ZnSrF<sub>5</sub> (C2/c) was studied in ML-r²SCAN shifted to the HSE06 gap, where its predicted energy difference ΔE (absorption onset minus band gap) equals 0.040 eV.

NbCs<sub>2</sub>OCl<sub>5</sub> (I4mm) was studied in ML-r²SCAN+rVV10 shifted to the HSE06 gap, where its predicted energy difference ΔE (absorption onset minus band gap) equals 0.345 eV.

MgCaBaP<sub>2</sub> (Cmc2<sub>1</sub>) was studied in ML-r²SCAN+rVV10 shifted to the HSE06 gap, where its predicted energy difference ΔE (absorption onset minus band gap) equals 0.505 eV.

Within ML-r²SCAN+rVV10 shifted to the HSE06 gap, TaCaKS<sub>4</sub> (P2<sub>1</sub>/m) is found to have a predicted energy difference ΔE (absorption onset minus band gap) of 0.265 eV.

Within ML-r²SCAN shifted to the HSE06 gap+SOC, PbP<sub>4</sub>NH<sub>5</sub>Al<sub>2</sub> (P-1) is found to have a predicted energy difference ΔE (absorption onset minus band gap) of 0.334 eV.

Within ML-r²SCAN+rVV10 shifted to the HSE06 gap, KBiF4 (C2/c, monoclinic) is found to have a predicted energy difference ΔE (absorption onset minus band gap) of 0.171 eV.

Within ML-r²SCAN shifted to the HSE06 gap, NaBaUN3 (P21/m, monoclinic) is found to have a predicted energy difference ΔE (absorption onset minus band gap) of 0.267 eV.

MgV3Ga2Mo2O12 (Amm2) was studied in ML-r²SCAN+U shifted to the HSE06 gap, where its predicted energy difference ΔE (absorption onset minus band gap) equals 0.081 eV.

Within ML-r²SCAN+rVV10 shifted to the HSE06 gap, C<sub>19</sub>H<sub>14</sub>BrNO<sub>5</sub> (P2<sub>1</sub>) is found to have a predicted energy difference ΔE (absorption onset minus band gap) of 0.034 eV.

ZrSr<sub>2</sub>F<sub>8</sub> (P-3) was studied in ML-r²SCAN shifted to the HSE06 gap+SOC, where its predicted energy difference ΔE (absorption onset minus band gap) equals 0.091 eV.

Within ML-r²SCAN shifted to the HSE06 gap, Ba<sub>2</sub>CaO<sub>6</sub>H<sub>6</sub> (P2<sub>1</sub>/c) is found to have a predicted energy difference ΔE (absorption onset minus band gap) of 0.149 eV.

NpLi<sub>2</sub>NaBr<sub>8</sub> (P-1) was studied in ML-r²SCAN+rVV10 shifted to the HSE06 gap, where its predicted energy difference ΔE (absorption onset minus band gap) equals 0.107 eV.

ReLiNaH<sub>6</sub> (P-31c) was studied in ML-r²SCAN shifted to the HSE06 gap, where its predicted energy difference ΔE (absorption onset minus band gap) equals 0.177 eV.

CdFr<sub>4</sub>As<sub>2</sub> (R-3m) was studied in ML-r²SCAN+rVV10 shifted to the HSE06 gap, where its predicted energy difference ΔE (absorption onset minus band gap) equals 0.915 eV.

ZnMgF4 (P-1) was studied in ML-r²SCAN+U shifted to the HSE06 gap, where its predicted energy difference ΔE (absorption onset minus band gap) equals 0.424 eV.

CsLaAgTe2At (P21) was studied in ML-r²SCAN+rVV10 shifted to the HSE06 gap, where its predicted energy difference ΔE (absorption onset minus band gap) equals 0.451 eV.

NbCr<sub>2</sub>BaO<sub>10</sub> (P-1) was studied in ML-r²SCAN shifted to the HSE06 gap, where its predicted energy difference ΔE (absorption onset minus band gap) equals 0.042 eV.

Within ML-r²SCAN+rVV10 shifted to the HSE06 gap, CaAgKCl<sub>4</sub> (P2<sub>1</sub>/m) is found to have a predicted energy difference ΔE (absorption onset minus band gap) of 0.328 eV.

BiAg<sub>2</sub>YSe<sub>2</sub>O<sub>10</sub> (P1) was studied in ML-r²SCAN shifted to the HSE06 gap, where its predicted energy difference ΔE (absorption onset minus band gap) equals 0.299 eV.

Within ML-r²SCAN+rVV10 shifted to the HSE06 gap, Te4H4CoN2O6V2 (C2/c) is found to have a predicted energy difference ΔE (absorption onset minus band gap) of 0.179 eV.

CdHo<sub>2</sub>Gd<sub>2</sub>Ba<sub>2</sub>Si<sub>3</sub>O<sub>15</sub> (P1) was studied in ML-r²SCAN shifted to the HSE06 gap (remark: 4f levels left out), where its predicted energy difference ΔE (absorption onset minus band gap) equals 0.280 eV.

RbMg<sub>2</sub>BO<sub>3</sub>Br<sub>2</sub> (R32) was studied in ML-r²SCAN shifted to the HSE06 gap, where its predicted energy difference ΔE (absorption onset minus band gap) equals 0.327 eV.

Within ML-r²SCAN+U shifted to the HSE06 gap, Ba2MnPuO6 (R3) is found to have a predicted energy difference ΔE (absorption onset minus band gap) of 0.153 eV.

Within ML-r²SCAN shifted to the HSE06 gap, Co2PbSeO7 (I4/m) is found to have a predicted energy difference ΔE (absorption onset minus band gap) of 0.235 eV.